* YIr₂ on CdS (101̄0): ML-r2SCAN meta-GGA areal energy density of the interface -0.17 J/m^2
* Gd₃Si₅ on GaN (101̄0): ML-r2SCAN meta-GGA areal energy density of the interface 0.49 J/m^2